Machine-learning estimates, not calculations

ML-estimated HSE06 gives a F atom occupying an O site next to a Li_i interstitial in monoclinic HfO2 a binding energy at E_F = mid-gap of -0.19 eV.